Machine-learning estimates, not calculations

Calculations on interstitially diffusing S [+2] in SiGe [F-43m] (ordered zinc-blende) with surrogate r2SCAN yield a rate-limiting migration barrier of 1.32 eV.
With estimated HSE06, we obtain for the +1 state of mobile interstitial P in zinc-blende ZnTe a rate-limiting migration barrier of 0.6 eV.
Calculations on interstitial Sr atoms with charge +2 in rutile SnO2 with surrogate r2SCAN yield a diffusion barrier of 0.69 eV.
With estimated r2SCAN, we obtain for interstitially diffusing Zr, q = +2 in anatase TiO2 an energy barrier for diffusion (excluding formation) of 1.49 eV.
With ML-predicted r2SCAN, we obtain for Nb substituting Zn and migrating via a Zn vacancy with charge +1 in ZnS (zinc-blende) a migration barrier of 1.78 eV.
With estimated r2SCAN, we obtain for Hf on the Si site paired with a Si vacancy in charge state -2 in Si [Fd-3m] (diamond-cubic) a long-range migration barrier of 2.17 eV.
Calculations on Bi_Ti with a neighbouring V_Ti in TiN (rock-salt) with ML-r2SCAN yield a migration enthalpy of 4.04 eV.
With ML-estimated r2SCAN, we obtain for As atom at an interstitial site carrying total charge -1 in wurtzite BeO a rate-limiting migration barrier of 1.29 eV.
Calculations on N_int [+1] in AlAs [F-43m] (zinc-blende) with ML-estimated r2SCAN yield a kinetic barrier to long-range diffusion of 1.47 eV.
With ML-estimated r2SCAN, we obtain for C substituting N and migrating via a N vacancy [-2] in Si2N2O [Cmc21] (orthorhombic) a long-range migration barrier of 4.49 eV.
With ML-r2SCAN, we obtain for interstitial Br atoms carrying total charge -1 in bixbyite Sc2O3 a long-range migration barrier of 1.66 eV.
Calculations on the -1 state of interstitial B atoms in LiTaO3 (rhombohedral) with ML-HSE06 yield a kinetic barrier to long-range diffusion of 1.46 eV.